| Formula | Theory | Remark | Electron tunneling barrier [eV] |
|---|---|---|---|
| Sc0.7Zr0.3ON0.43/GaN heterojunction | ML-r2SCAN with hybrid band edges | a learned potential made the glass; this method failed a lab check | 0.96 |